Surrogate-model predictions

[ML-r2SCAN+rVV10] Pa-3 CuS2(100) on Fm-3m LaS(100): work of separation = 2.18 J/m²
[ML-r2SCAN+rVV10] Im-3m Ir3Ge7(110) on F-43m ScPtSb(110) (remark: this method failed a lab check: work of separation): work of separation = 2.14 J/m²